Output of a DFT surrogate for real and hypothetical materials:

Ca5Cu6Si10Pd4 [P21/c] was studied in ML-r2SCAN, where its formation energy per atom equals -0.52 eV atom⁻¹.